Values estimated by a neural network for known or invented materials (not first-principles results)

With ML-RPBE, we obtain for ZrMnPd (001) (#129) a RPBE ΔE_ads(*C) of 1.3 eV.